# Learned estimates of DFT results

La4HgTe3 in R-3m by ML-r2SCAN+rVV10 -> modulus of elasticity in tension 63 GPa
CuV4Rh in F-43m, no. 216 by ML-r²SCAN -> modulus of elasticity in tension 203 GPa
Ca2NiFeO5 in Ima2 by ML-r²SCAN -> modulus of elasticity in tension 167 GPa
Na4ZnAlC2 in P-6m2 by ML-r²SCAN -> modulus of elasticity in tension 32 GPa
Sc12Sn5S28 in P1, no. 1 by ML-r2SCAN+rVV10 -> modulus of elasticity in tension 68 GPa
Pm2GaP in P4/mmm, no. 123 by ML-r²SCAN -> modulus of elasticity in tension 95 GPa
NbPtF7 in P21/c, no. 14 by ML-r²SCAN -> modulus of elasticity in tension 27 GPa
Ag5Te7 in C2/m, no. 12 by ML-r2SCAN+rVV10 -> modulus of elasticity in tension 33 GPa
Ta2MnFe2CoC2 in C2, no. 5 by ML-r²SCAN -> modulus of elasticity in tension 271 GPa
Mg2RhCo2 in Immm, no. 71 by ML-r²SCAN -> modulus of elasticity in tension 114 GPa
BaLaPt2In in I-4m2, no. 119 by ML-r²SCAN -> modulus of elasticity in tension 54 GPa
Ag3Cr4Se8 in R3m, no. 160 by ML-r²SCAN -> modulus of elasticity in tension 45 GPa